Estimated by a model fitted to DFT

formula, functional, work of separation [J/m²]
P42/mnm tantalum dioxide (110)/Cmcm vanadium monoboride (010) stack, surrogate r2SCAN+rVV10, 3.6